Formula; Symmetry; Theory; Electronic part of the relative permittivity (ε_el)
Li2SiF6; Fm-3m, no. 225; ML-hybrid DFT (HSE06); 1.92